# Learned estimates of DFT results for real and hypothetical materials (not first-principles results)

[ML-DFT (r2SCAN)] Sr2Al7Sb in P-4m2: ρλ figure of merit along the worst transport axis = 110 ×10⁻¹⁶ Ω m²
[ML-DFT (r2SCAN)] chromium monocarbide in P-6m2: ρλ figure of merit along the worst transport axis = 17.4 ×10⁻¹⁶ Ω m²
[ML-DFT (r2SCAN)] Sc2Ti2Si2N in I4/mmm: ρλ figure of merit along the worst transport axis = 23.3 ×10⁻¹⁶ Ω m²
[ML-DFT (r2SCAN)] Pt3CrGa2 in P6/mmm: ρλ figure of merit along the worst transport axis = 34.8 ×10⁻¹⁶ Ω m²
[ML-DFT (r2SCAN)] Sc2Ti3Au2 in R3m: ρλ figure of merit along the worst transport axis = 75 ×10⁻¹⁶ Ω m²
[ML-DFT (r2SCAN)] Mg3Ga4Sn2 in P-62m: ρλ figure of merit along the worst transport axis = 14.6 ×10⁻¹⁶ Ω m²
[ML-DFT (r2SCAN)] Ba2RhGa in Amm2: ρλ figure of merit along the worst transport axis = 50.0 ×10⁻¹⁶ Ω m²
[ML-DFT (r2SCAN)] Ti2Ga2Al in Cmc21: ρλ figure of merit along the worst transport axis = 30.0 ×10⁻¹⁶ Ω m²
[ML-DFT (r2SCAN)] CaGaAl2 in P4/mmm: ρλ figure of merit along the worst transport axis = 13.7 ×10⁻¹⁶ Ω m²
[ML-DFT (r2SCAN)] Sc2Ru3Au3 in Pmmm: ρλ figure of merit along the worst transport axis = 16.4 ×10⁻¹⁶ Ω m²
[ML-DFT (r2SCAN)] Mg2Sc3Hf2 in Cmmm: ρλ figure of merit along the worst transport axis = 53 ×10⁻¹⁶ Ω m²
[ML-DFT (r2SCAN)] Nb4Rh in I41/a: ρλ figure of merit along the worst transport axis = 12.4 ×10⁻¹⁶ Ω m²